- Ca3 Ga3 Ge2 O14 Ta1 (10-10) (space group P321, no. 150): ML-r²SCAN surface energy γ 1.02 J/m2